## ZnGa2Ge8TeAs2 [P-1], (001) surface, from the bulk band edges
ML-r²SCAN+rVV10 results
ionization potential: 4.6 eV

## Rh4AgZn5 [P4/mmm, No. 123], (103) surface
ML-RPBE results
adsorption energy of H by RPBE: -0.4 eV

## Pt5Ti4SnS20 [C2/m, No. 12]
ML-r²SCAN+rVV10 results
shear modulus: 24 GPa

## Ca2TlSbO6 [P21/c]
ML-DFT-r2SCAN results
estimated band gap: 1.9 eV

## ZrAl2O6 [C2/c, No. 15], (11-1) surface, from the bulk band edges
ML-DFT-r2SCAN results
ionization potential: 7.3 eV

## BaTbAgTe3 [Cmcm, No. 63], silver vacancy migration, ion charge: 1, path: the easiest
ML-HSE06 on a learned potential's paths results
migration barrier: 1.4 eV

## Ti2Zn2SbN2 [P-4m2]
ML-DFT-r2SCAN results
estimated band gap: 0.0 eV

## Al4As3Bi [P-43m], Al migration by the vacancy mechanism, charge: 3, path: the easiest
ML-r²SCAN on a learned potential's paths results
migration barrier: 1.5 eV

## monolayer phosphorene on NbN(100)
ML-r²SCAN+rVV10 results
unrelaxed work of separation: 1.6 J/m²

## K2Zn2Al7P9 [Imm2], temperature: 300
ML-r²SCAN+rVV10 results
mean lattice thermal conductivity with one isotope of each element at 300 K by the Boltzmann equation in r2SCAN: 4 W/(m K)

## Ag2Hf(BO3)2 [C2/m]
ML-DFT-HSE06 results
estimated band gap: 3.2 eV

## YGeIrO6 [P312]
ML-DFT-r2SCAN results
estimated band gap: 0.2 eV

## KFe2AgO4 [P2/c, No. 13]
ML-r²SCANh results
static dielectric constant: 13

## a-Se42Si28Te30
ML-r²SCAN with HSE06's shift results
remark: a learned potential made the glass; this method failed a lab check
estimated Tauc gap: 1.5 eV

## W [Pm-3n, No. 223], isolated Ag solute atom
ML-DFT-r2SCAN results
heat of solution from its element: 2.4 eV

## CoBi2Te2Rh2 [R3m, No. 160]
ML-r²SCAN+rVV10 results
shear modulus: 33 GPa